Surrogate-model predictions

Task: estimate the ML-predicted hybrid DFT (HSE06) result for a pair made of an Y-for-Si substitution and a C-for-O substitution (YSi–CO) in α-quartz silica [P3_221, #154].
Answer: binding energy of the complex for C_{O}′ + Y_{Si}′ → (C_{O}–Y_{Si})′′ (isolated defects minus complex) -0.68 eV

Q: What does estimated hybrid DFT (HSE06) give for a pair made of H at an interstitial site and a Li-for-Al substitution (H_{i}–Li_{Al}) in α-aluminum oxide [R-3c, #167]?
A: The binding energy of the complex for Li_{Al}′′ + H_{i}′ → (Li_{Al}–H_{i})′′′ (isolated defects minus complex) is -0.65 eV.

Q: What does estimated hybrid DFT (HSE06) give for a pair made of Mn at an interstitial site and a Si-for-Ga substitution (Mn_{i}–Si_{Ga}) in zinc-blende gallium arsenide [F-43m, #216]?
A: The binding energy of the complex for n-type limit, E_F = E_c (isolated defects minus complex) is 0.19 eV.

Q: What does ML-predicted hybrid DFT (HSE06) give for B on Ti's site next to interstitial C in anatase TiO2 [I41/amd]?
A: The binding energy of the complex for n-type limit, E_F = E_c (isolated defects minus complex) is 1.64 eV.

Task: estimate the ML-estimated hybrid DFT (HSE06) result for a pair made of a Si-for-O substitution and a Hf-for-In substitution (SiO–HfIn) in cubic indium(III) oxide.
Answer: binding energy of the complex for neutral defects (isolated defects minus complex) 0.6 eV

Q: What does ML-predicted hybrid DFT (HSE06) give for a pair made of a Li-for-Hf substitution and a F-for-O substitution (LiHf–FO) in monoclinic hafnia?
A: The binding energy of the complex for neutral defects (isolated defects minus complex) is 5.34 eV.

Q: What does ML-estimated hybrid DFT (HSE06) give for a pair made of a S-for-Ge substitution and a F-for-Si substitution (SGe–FSi) in zinc-blende Si0.5Ge0.5 [F-43m, #216] (ordered alloy structure)?
A: The binding energy of the complex for E_F = E_v + E_g/2 (isolated defects minus complex) is 2.28 eV.

Task: estimate the surrogate hybrid DFT (HSE06) result for a pair made of a Te-for-C substitution and a Sc-for-Si substitution (TeC–ScSi) in 4H-silicon carbide [P6_3mc, #186].
Answer: binding energy of the complex for Sc_{Si}^× + Te_{C}^•• → (Sc_{Si}–Te_{C})^•• (isolated defects minus complex) 0.99 eV

Q: What does ML-predicted hybrid DFT (HSE06) give for a pair made of Na at an interstitial site and substitutional Mg (Na_{i}–Mg_{C}) in cubic diamond (carbon)?
A: The binding energy of the complex for p-type limit, E_F = E_v (isolated defects minus complex) is 0.82 eV.

Q: What does ML-estimated hybrid DFT (HSE06) give for In on Zr's site next to Si on Hf's site in HfZrO4 [Pc] (an ordered alloy)?
A: The binding energy of the complex for Fermi level at the host's own trapped hole's level (isolated defects minus complex) is 0.43 eV.

Q: What does surrogate hybrid DFT (HSE06) give for a pair made of Li at an interstitial site and substitutional Cr (Li_{i}–Cr_{Ge}) in alpha-germanium?
A: The binding energy of the complex for Cr_{Ge}^× + Li_{i}^• → (Cr_{Ge}–Li_{i})^• (isolated defects minus complex) is 0.17 eV.

Q: What does ML-predicted hybrid DFT (HSE06) give for a pair made of C at an interstitial site and a C-for-N substitution (C_{i}–C_{N}) in β-silicon nitride?
A: The binding energy of the complex for C_{N}′ + C_{i}′′ → (C_{N}–C_{i})′′′ (isolated defects minus complex) is -0.62 eV.